Neural-network predictions for real and hypothetical materials (not calculations).

Task: estimate the ML-DFT-r2SCAN result for CaMnHf2Se6 (space group R3) (remark: without LO-TO splitting).
Answer: ω_max(Γ) 246 cm⁻¹

Task: estimate the ML-DFT-r2SCAN result for SrScBS4 (space group No. 11) (remark: without LO-TO splitting).
Answer: ω_max(Γ) 631 cm⁻¹